Estimated by a model fitted to DFT

Crystal  Method  Remark  Ideal work of separation [J/m^2]
ScPtSb(110) [F-43m]/BN(110) [F-43m] junction  ML-estimated r2SCAN+rVV10  -  1.15
V5Si3(100) [I4/mcm]/V3Si(100) [Pm-3n] junction  ML-estimated r2SCAN+rVV10  -  5.09
Cu(100) [Fm-3m]/MgMoN2(0001) [P63/mmc] junction  ML-estimated r2SCAN+rVV10  this method failed a lab check: work of separation  2.16
LuPd(100) [Pm-3m]/LaZn(100) [Pm-3m] junction  ML-estimated r2SCAN+rVV10  -  2.63
TiTe2(0001) [P-3m1]/Er2O2Se(0001) [P-3m1] junction  ML-estimated r2SCAN+rVV10  this method failed a lab check: work of separation  0.47
Au(111) [Fm-3m]/TiTc(100) [Pm-3m] junction  ML-estimated r2SCAN+rVV10  -  3.67
Hf(10-10) [P63/mmc]/HfB2(10-11) [P6/mmm] junction  ML-estimated r2SCAN+rVV10  -  3.99
NiMnSb(111) [F-43m]/Ba2ZnBi2(110) [Ibam] junction  ML-estimated r2SCAN+rVV10  this method failed a lab check: work of separation  1.11